These calculated values have been blurred a little, so none is exact

- ordered Hf0.5Zr0.5O2 (Pc), fluorine at the oxygen position paired with lanthanum at the hafnium position, ordered alloy phase: approximate HSE06 (0/1-) thermodynamic transition level below the conduction band edge 0.97 eV
- bixbyite indium sesquioxide (Ia-3), germanium at the indium position paired with molybdenum at the indium position: approximate HSE06 (4+/3+) thermodynamic transition level below the conduction band edge 1.28 eV
- α-quartz SiO2 (P3221), F on O's site next to F on O's site: approximate HSE06 (2+/0) thermodynamic transition level below the conduction band edge 4.38 eV